| formula | symmetry | case | theory | barrier height for migration [eV] |
|---|---|---|---|---|
| tetragonal HoCr2Ge2 | I4/mmm | migration of the Cr interstitial, path: the easiest | ML-r2SCAN on a learned potential's paths | 0.69 |
| tetragonal Fe10Pt6C | P4/mmm | migration of the C interstitial, path: the easiest | ML-r2SCAN on a learned potential's paths | 1.28 |
| NiGe2 | Fm-3m | Ni migration by the vacancy mechanism, path: the easiest | ML-r2SCAN on a learned potential's paths | 1.44 |
| monoclinic ScTaO4 | C2/m | vacancy-mediated Sc self-diffusion, ion charge: 3, path: the easiest | ML-r2SCAN on a learned potential's paths | 1.86 |
| orthorhombic Y3AlO6 | Cmc21 | vacancy-mediated Y self-diffusion, ion charge: 3, path: the easiest | ML-r2SCAN on a learned potential's paths | 2.09 |
| Ra4HfO6 | R-3c | O migration by the vacancy mechanism, charge: -2, path: the easiest | ML-HSE06 on a learned potential's paths | 0.53 |
| orthorhombic Na2W3S4 | Pnnm | migration of the Na interstitial, ion charge: 2, path: the easiest | ML-HSE06 on a learned potential's paths | 0.22 |
| S14H14AgN5O3 | P2/c | Ag migration by the vacancy mechanism, charge: 1, path: the easiest | ML-r2SCAN+rVV10 on a learned potential's paths | 1.12 |
| cubic In3AlSb4 | P-43m | vacancy-mediated In self-diffusion, ion charge: 3, path: the easiest | ML-r2SCAN+rVV10 on a learned potential's paths | 1.41 |
| rhombohedral In2(CN2)3 | R-3c | vacancy-mediated In self-diffusion, ion charge: 3, path: the easiest | ML-r2SCAN on a learned potential's paths | 1.60 |
| cubic CaO | Fm-3m | migration of the Ca interstitial, ion charge: 2, path: the easiest | ML-r2SCAN on a learned potential's paths | 0.78 |
| triclinic Ba5Bi2O2 | P-1 | migration of the Bi interstitial, ion charge: 2, path: the easiest | ML-HSE06 on a learned potential's paths | 0.51 |
| tetragonal Os11IrSi12 | P4/mmm | vacancy-mediated Ir self-diffusion, path: the easiest | ML-r2SCAN on a learned potential's paths | 3.55 |
| tetragonal Li3SbS4 | I-42m | vacancy-mediated Li self-diffusion, ion charge: 1, path: the easiest | ML-HSE06 on a learned potential's paths | 0.51 |
| hexagonal Ba3SrNb2O9 | P63/mmc | migration of the Ba interstitial, ion charge: 2, path: the easiest | ML-HSE06 on a learned potential's paths | 0.40 |
| triclinic LaBiRu2O7 | P-1 | vacancy-mediated O self-diffusion, ion charge: -2, path: the easiest | ML-HSE06 on a learned potential's paths | 0.97 |
| cubic DySe | Fm-3m | migration of the Se interstitial, path: the easiest | ML-r2SCAN on a learned potential's paths | 0.23 |
| LiInS2 | R-3m | In migration by the vacancy mechanism, charge: 2, path: the easiest | ML-r2SCAN+rVV10 on a learned potential's paths | 1.07 |
| tetragonal DyPd2Si2 | I4/mmm | migration of the Pd interstitial, path: the easiest | ML-r2SCAN on a learned potential's paths | 0.60 |
| triclinic PdPo7O16 | P1 | migration of the O interstitial, ion charge: 1, path: the easiest | ML-r2SCAN on a learned potential's paths | 1.10 |
| trigonal GeV4S9 | P3m1 | vacancy-mediated S self-diffusion, path: the easiest | ML-r2SCAN on a learned potential's paths | 1.15 |
| stronadelphite (Sr5(PO4)3F) | - | vacancy-mediated Sr self-diffusion, ion charge: 2, path: the easiest | ML-r2SCAN on a learned potential's paths | 1.75 |
| cubic Gd2Ge2O7 | Fd-3m | vacancy-mediated O self-diffusion, ion charge: -2, path: the easiest | ML-r2SCAN on a learned potential's paths | 0.70 |
| rhombohedral LaAlO3 | R-3c | vacancy-mediated La self-diffusion, ion charge: 3, path: the easiest | ML-r2SCAN on a learned potential's paths | 4.77 |